# Estimates from a network trained on simulations for real and hypothetical materials

Calculations on amorphous As48Sb5Se47 with ML-r²SCAN+D3 (remark: a learned potential made the glass) yield a predicted gap without tail states of 1.56 eV.
Calculations on amorphous Se0.59As0.33Ge0.08 with ML-HSE (remark: a learned potential made the glass) yield a predicted gap without tail states of 2.26 eV.